Surrogate-model predictions

Crystal	Functional	Work of separation [J/m²]
Pbcn BiVO4(010) on R-3c Cr2O3(01-12)	estimated r2SCAN+rVV10	1.8
potassium(100) (Im-3m) with a dizirconium silicide (101) (I4/mcm) overlayer	estimated r2SCAN+rVV10	0.8